1. Co5 Zr3(221) in C2/c, monoclinic: ML-DFT (r2SCAN) vacuum work function 3.9 eV
2. ruthenium(0001) coating on Zr-terminated calcium zirconate (010): ML-r2SCAN+rVV10 with HSE06 band edges E_c − E_F at the interface 2.4 eV
3. As3 Y1 Zn3 in Pnma, orthorhombic: ML-DFT (r2SCAN) r2SCAN-calculated ε_inf 15
4. Ba2 Ga1 Se5 Tm1 in Cmc2_1, orthorhombic, barium-on-thulium antisite defect (Ba(Tm)): ML-r2SCAN+rVV10 with HSE06 band edges (remark: further charges may be stable; 4f levels left out) acceptor ionization energy (0/-) 0.4 eV
5. Ba3 F18 Ni1 Np1 in Fm-3m, cubic: ML-DFT (r2SCAN) effective mass of electrons 20 m_e
6. Nd1 Te4 Tl1 Y7 in P2_1, monoclinic: ML-DFT (PBEsol) bulk resistivity at room temperature 121 μΩ·cm
7. Ta(Mn) alloy at 550 K: ML-DFT (r2SCAN) grain boundary segregation free energy -0.7 eV
8. bismuth dioxide (100)/Ag2BaSnSe4(010) heterojunction, lattice match 2: ML-r2SCAN+rVV10 with HSE06 band edges valence-band offset (BiO2 minus Ag2BaSnSe4) -1.6 eV